These calculated values have been blurred a little, so none is exact

With approximate HSE06, we obtain for the In_Ga-Ga_i complex in monoclinic Ga2O3 a transition level below conduction band (+3/+1) of 0.65 eV.
Calculations on carbon replacing a sulfur atom next to oxygen on the sulfur site in 2H-MoS2 [P63/mmc] with approximate HSE06 (remark: C_S–O_S(0) has its parts in two layers; C_S–O_S(-1) has its parts in two layers) yield a distance of the 0/-1 level below the conduction band of 0.91 eV.
Calculations on P on Si's site next to S on Si's site in silicon with approximate HSE06 yield a CBM-referenced depth of ε(+1/0) of -0.06 eV.
With approximate HSE06, we obtain for Y occupying one La site directly beside a single O vacancy in hexagonal La2O3 a ε(0/-2) measured down from the conduction band edge of 0.07 eV.